These calculated values have been blurred a little, so none is exact

With approximate HSE06, we obtain for Zr replacing an In atom paired with interstitial F in bixbyite In2O3 (remark: F_i can rearrange into a lower defect) a binding energy for Zr_In(+1) + F_i(0) → Zr_In–F_i(+1) of 0.61 eV.

With approximate HSE06, we obtain for the N_O-Cu_i complex in α-Al2O3 a ε(+3/+2) referenced to the valence band edge of 0.63 eV.

With approximate HSE06, we obtain for substitutional Y on the Al site and an empty N lattice site on neighbouring sites in wurtzite AlN in P63mc a binding energy (positive if they attract) (between neutral defects) of 1.3 eV.

Calculations on the Cd_Ga-In_Ga pair in wurtzite GaN with approximate HSE06 yield a binding energy (positive if they attract) (Fermi level at the valence band's top) of -0.18 eV.